Estimates, from a fitted model

Columns: ML-estimated volume per atom [Å³]; ML-estimated coefficient of thermal expansion [10⁻⁶/K]; ML-estimated energy of formation [eV atom⁻¹]; ML-estimated Debye temperature θ_D [K]; ML-estimated thermal conductivity [W/mK]
CaAsRu4H8O15 = 9.51, 12.8, -1.30, 442, 2.34
Fe3H16C4N4O4 = 9.13, 21.6, -0.54, 358, 2.40
Pt2C2O7Br9H15 = 15.72, 31.8, -0.74, 170, 0.93
Ce3Ga2 intermetallic = 27.5, 13.2, -0.56, 193, 1.44
AlCa intermetallic = 26.8, 19.3, -0.30, 373, 32.1
TlC3IH2O3 = 15.48, 25.8, -0.60, 174, 1.14
ordered Cs2MnTe2.5Se1.5 = 38.8, 27.3, -0.89, 128, 0.66
tantalum iodide TaI5 = 38.6, 31.1, -0.47, 99.3, 0.69
Ba3La3Ho3NiS13 = 24.5, 13.6, -2.27, 269, 0.94
K2BeN2Cl2O4 = 18.78, 36.1, -1.28, 233, 1.34
strontium zinc aluminum chloride Sr13Zn8Al6Cl = 31.5, 22.3, -0.36, 225, 6.6
lutetium praseodymium oxide Lu3Pr5O12 (space group P1, no. 1) = 15.28, 9.5, -3.79, 366, 2.75
zinc iridium fluoride ZnIrF6 = 12.75, 19.6, -1.97, 240, 2.39
cerium gallium boride Ce3Ga4B2 = 19.82, 10.8, -0.63, 322, 10.6
CsHgC3O3N3 = 17.70, 22.7, -0.55, 152, 1.19
Ti8H9NCl2O4 = 10.18, 14.2, -1.46, 483, 2.85
CaZnSbHO5 = 11.20, 10.7, -2.05, 451, 2.67
copper indium manganese telluride Cu0.83InMn0.17Te2 = 29.8, 8.7, -0.34, 185, 2.28
EuSH5CO7 = 10.10, 16.0, -1.62, 358, 2.23
NiPr0.2La0.8O2 = 13.14, 13.4, -2.50, 379, 2.53
B5.94Br0.06H6NTe = 12.02, 26.3, -0.23, 261, 2.00
AlB6Pt2 (space group Pbam, no. 55) = 9.14, 8.2, -0.25, 501, 27.0
Ba0.1Sr0.9ZnAsF = 19.57, 17.3, -2.04, 317, 2.01
CsBe2As3O10 = 14.29, 10.3, -1.99, 392, 2.66
lithium thallium vanadium fluoride Li3Tl3V2F12 = 14.66, 20.2, -2.81, 262, 1.23
Ag2Na2Gd4Nb2O13 = 13.44, 11.2, -2.85, 365, 1.17
Ag0.92Li0.08TeO4 = 12.67, 11.4, -0.81, 324, 3.61
MnBiO2Br = 18.19, 14.0, -1.49, 217, 1.34
Gd3CoBi5 intermetallic = 26.8, 15.1, -0.67, 169, 7.2
aluminum chromium oxide Al2CrO6 (space group P42/mnm, no. 136) = 9.73, 7.4, -2.56, 781, 10.7
Nd3P5O12 = 14.32, 12.0, -2.82, 374, 2.82
FeIWO4 = 17.37, 11.0, -1.71, 240, 1.94